At the ML-r2SCAN level, Ni₃S₂Se [Imm2] shows a shear sound velocity of 2.12 km/s.
According to ML-r2SCAN, SrTbZn6 [Pmm2] has a shear sound velocity of 1.97 km/s.
At the ML-r2SCAN level, Sc₃PdAg₂ [P4/mmm] shows a shear sound velocity of 2.27 km/s.
According to ML-r2SCAN, Sr₂OS [P4/nmm] has a shear sound velocity of 2.77 km/s.
At the ML-r2SCAN level, CaY₈Ir₄ [Fm3̄m] shows a shear sound velocity of 1.74 km/s.
According to ML-r2SCAN, NaCdAsO4 [Cmcm] has a shear sound velocity of 2.69 km/s.
According to ML-r2SCAN, BaLi₂CaB₄O₁₁ [P1̄] has a shear sound velocity of 3.04 km/s.
At the ML-r2SCAN level, MnZn8Pd4Au2 [Pm] shows a shear sound velocity of 1.83 km/s.
According to ML-r²SCAN+rVV10, BaSe [P6₃mc] has a shear sound velocity of 1.44 km/s.
According to ML-r2SCAN, Y4Ni3(CN)2C [C2/m] has a shear sound velocity of 3.47 km/s.
At the ML-r2SCAN level, Nb₄AuSnN₂ [P6̄m2] shows a shear sound velocity of 2.77 km/s.
At the ML-r2SCAN level, La2MgPd3Pt4 [I4mm] shows a shear sound velocity of 1.85 km/s.
According to ML-r²SCAN+rVV10, C12H8Cl2Ru2Pb [C2/c] has a shear sound velocity of 1.74 km/s.
According to ML-r2SCAN, Hf₂CuIn [P4/mmm] has a shear sound velocity of 2.03 km/s.
According to ML-r2SCAN, Ca₃Ga₂Sn₂ [P6̄m2] has a shear sound velocity of 2.60 km/s.
At the ML-r2SCAN level, Ti₂NbVZnNiC₂ [P4/mmm] shows a shear sound velocity of 4.15 km/s.
According to ML-r²SCAN+rVV10, GeSb4O7 [P-3m1] has a shear sound velocity of 1.75 km/s.
At the ML-r2SCAN level, CoCu [P3m1] shows a shear sound velocity of 2.87 km/s.
According to ML-r2SCAN, NiSrZn₂Sn₂ [P3̄m1] has a shear sound velocity of 2.14 km/s.
According to ML-r2SCAN, YBe2Fe8B6Mo3 [I4/mmm] has a shear sound velocity of 4.03 km/s.
At the ML-r2SCAN level, YNi₂AsO [Cmcm] shows a shear sound velocity of 2.93 km/s.
According to ML-r²SCAN+rVV10, BaMgS₂ [R3̄m] has a shear sound velocity of 2.81 km/s.
At the ML-r2SCAN level, BiNiPt2 [P4/mmm] shows a shear sound velocity of 1.44 km/s.
According to ML-r²SCAN+rVV10, FeRu₂S₅ [Cmcm] has a shear sound velocity of 2.80 km/s.